Estimated by a model fitted to DFT

Q: What does surrogate r2SCAN+rVV10 give for Fm-3m PtSn2(111) on P21/m Zn3Mo2O9(001) (remark: this method failed a lab check: work of separation)?
A: The W_sep is 0.55 J/m^2.

Task: estimate the surrogate r2SCAN+rVV10 result for Al(111) deposited on wolframite-structured ZnWO4(010) (remark: this method failed a lab check: a work of adhesion's change between two substrates).
Answer: W_sep 0.91 J/m^2

Task: estimate the surrogate r2SCAN+rVV10 result for body-centered cubic V(100) on top of orthorhombic Sr3P4(010) (remark: this method failed a lab check: work of separation).
Answer: W_sep 2.58 J/m^2

Q: What does surrogate r2SCAN+rVV10 give for WC-type ZrTe(10-11) on top of α-Ga(111)?
A: The W_sep is 2.02 J/m^2.

Q: What does surrogate r2SCAN+rVV10 give for body-centered cubic Na(110) on top of hexagonal Zr5Al3C(10-11)?
A: The W_sep is 1.15 J/m^2.

Q: What does surrogate r2SCAN+rVV10 give for hexagonal Sc5Si3(10-10) on top of full-Heusler Co2FeAl(100)?
A: The W_sep is 4.25 J/m^2.

Q: What does surrogate r2SCAN+rVV10 give for Ir(111) deposited on N-ended ε-Fe2N-structured Ta2N(0001) (remark: this method has passed no lab check, and failed one on pairs that react)?
A: The W_sep is 2.86 J/m^2.

Task: estimate the surrogate r2SCAN+rVV10 result for tetragonal Nb21S8(100) on top of hexagonal TaS2(0001).
Answer: W_sep 2.21 J/m^2

Task: estimate the surrogate r2SCAN+rVV10 result for Pc Ag2ZnSiO4(010) on R3m GeTe(11-20).
Answer: W_sep 0.97 J/m^2

Task: estimate the surrogate r2SCAN+rVV10 result for monoclinic MoTe2(001) on top of tetragonal YPO4(100) (remark: this method failed a lab check: work of separation).
Answer: W_sep 0.37 J/m^2

Task: estimate the surrogate r2SCAN+rVV10 result for I4/mcm Mo5Si3(110) on Pm-3m YbHg(111).
Answer: W_sep 2.4 J/m^2

Task: estimate the surrogate r2SCAN+rVV10 result for tetragonal Ta3B2(100) on top of rutile-type RuO2(110).
Answer: W_sep 4.96 J/m^2

Q: What does surrogate r2SCAN+rVV10 give for Pmmn Cu3Sn(100) on P212121 BaSiO3(001) (remark: this method failed a lab check: work of separation)?
A: The W_sep is 0.74 J/m^2.

Q: What does surrogate r2SCAN+rVV10 give for tetragonal TiGa3(001) on top of cubic YZn(100)?
A: The W_sep is 2.75 J/m^2.

Task: estimate the surrogate r2SCAN+rVV10 result for tetragonal Nb3B2(100) on top of cubic YZn(100).
Answer: W_sep 3.29 J/m^2

Q: What does surrogate r2SCAN+rVV10 give for tetragonal Sr2ZnN2(110) on top of tetragonal Sr3Ti2O7(001)?
A: The W_sep is 0.73 J/m^2.